Machine-learning estimates, not calculations

Crystal; Method; Remark; Result
La(111) coating on B-ended rhenium diboride-structured ReB2(0001); ML-r2SCAN+rVV10; this method has passed no lab check, and failed one on pairs that react; work of separation (WoS) 3.51 J m-2
film of tetragonal SrNb4O6(001) on cubic CaSe(100); ML-r2SCAN+rVV10; this method failed a lab check: work of separation; work of interfacial separation 1.48 J m-2
P6/mmm BaAg5(11-21) on P63mc ZnO(10-10); ML-r2SCAN+rVV10; this method failed a lab check: work of separation; work of interfacial separation 1.4 J m-2
film of hexagonal Nb4AlC3(0001) on bcc Mo(100); ML-r2SCAN+rVV10; -; work of interfacial separation 4.63 J m-2
film of cubic TiIr3(110) on rhombohedral SmSI(0001); ML-r2SCAN+rVV10; this method failed a lab check: work of separation; work of interfacial separation 0.9 J m-2
film of cubic AlP(110) on tetragonal SrHBr(001); ML-r2SCAN+rVV10; -; work of interfacial separation 0.2 J m-2
Fm-3m NdSe(100) on P-3m1 PtTe2(0001); ML-r2SCAN+rVV10; -; work of interfacial separation 0.92 J m-2
film of tetragonal CuAu(001) on tetragonal BaSrTi2O6(110) [perovskite (100)]; ML-r2SCAN+rVV10; this method failed a lab check: work of separation; work of interfacial separation 2.19 J m-2
film of fcc Al(111) on cubic Mg2Sn(110); ML-r2SCAN+rVV10; this method failed a lab check: work of separation; work of interfacial separation 1.09 J m-2
Os(0001) coating on Ga-ended 211 MAX-structured Ti2GaC(0001); ML-r2SCAN+rVV10; this method has passed no lab check, and failed one on pairs that react; work of separation (WoS) 4.18 J m-2
film of cubic YPd3(110) on hexagonal LaGa2(10-12); ML-r2SCAN+rVV10; -; work of interfacial separation 3.08 J m-2
film of orthorhombic Nb3B4(101) on cubic YbHg(110); ML-r2SCAN+rVV10; -; work of interfacial separation 2.67 J m-2